compound & method & work of adhesion W$_{adh}$ for rigid separation [J/m²] \\
\hline
NiTe$_2$ contact to single-layer WSSe (S side down) & ML-r2SCAN+rVV10 & 0.29 \\
VS$_2$ contact to single-layer GeS & ML-r2SCAN+rVV10 & 0.35 \\
PtTe contact to single-layer HfS$_2$ & ML-r2SCAN+rVV10 & 0.28 \\
ZrN(100) contact to single-layer Sb$_2$Te$_3$ & ML-r2SCAN+rVV10 & 1.27 \\
In(001) contact to single-layer SnS & ML-r2SCAN+rVV10 & 0.47 \\
monolayer Bi2Se3 on Ga(010) & ML-r2SCAN+rVV10 & 1.00 \\
monolayer Bi2Te3 on TaSe2 & ML-r2SCAN+rVV10 & 0.27 \\
Cu(110) contact to single-layer SnS & ML-r2SCAN+rVV10 & 1.42 \\
CoSi$_2$(110) contact to single-layer ZrS$_3$ & ML-r2SCAN+rVV10 & 1.18 \\
ZrC(100) contact to single-layer MoSe$_2$ & ML-r2SCAN+rVV10 & 0.56 \\
PtTe contact to single-layer SnSe & ML-r2SCAN+rVV10 & 0.42 \\
NiSi$_2$(111) contact to single-layer PtTe$_2$ & ML-r2SCAN+rVV10 & 0.76 \\